Estimates for ideal, clean interfaces

| Formula | Functional | Remark | W_sep [J/m^2] |
|---|---|---|---|
| Hf₅Si₃(101̄1) [P6₃/mcm]/Bi₂O₂Se(103) [I4/mmm] | ML-predicted r2SCAN+rVV10 | this method failed a lab check: work of separation | 2.5 |
| TiRu(100) [Pm3̄m]/LiZn(100) [Fd3̄m] | ML-predicted r2SCAN+rVV10 | - | 3.8 |
| Pm-3m NbO(110) on Fm-3m BaS(100) | ML-predicted r2SCAN+rVV10 | this method failed a lab check: work of separation | 0.7 |
| Sr₃SnO(100) [Pm3̄m]/MgTiO₃(101̄4) [R3̄] | ML-predicted r2SCAN+rVV10 | this method failed a lab check: work of separation | 1.2 |
| CoPt(001) [P4/mmm]/Ta₂C(0001) [P3̄m1] | ML-predicted r2SCAN+rVV10 | - | 6.1 |
| RbAlF₄(001) [P4/mbm]/Ga₂O₃(011̄2) [R3̄c] | ML-predicted r2SCAN+rVV10 | - | 0.3 |
| LaNi₂(110) [Fd3̄m]/TiH₂(112) [I4/mmm] | ML-predicted r2SCAN+rVV10 | - | 2.2 |
| Ag(100) [Fm3̄m]/Y₂C₃(100) [I4̄3d] | ML-predicted r2SCAN+rVV10 | - | 1.6 |
| LaRh(010) [Cmcm]/TlAgTe(100) [Pnma] | ML-predicted r2SCAN+rVV10 | this method failed a lab check: work of separation | 1.3 |
| R-3 MgTiO3(01-12) on P21/m HfS3(001) | ML-predicted r2SCAN+rVV10 | - | 0.4 |
| Ag(110) [Fm3̄m]/Bi₂In₄S₉(001) [P2₁/m] | ML-predicted r2SCAN+rVV10 | this method failed a lab check: work of separation | 1.1 |
| InF₃(0001) [R3̄c]/MgBr₂(0001) [P3̄m1] | ML-predicted r2SCAN+rVV10 | - | 0.2 |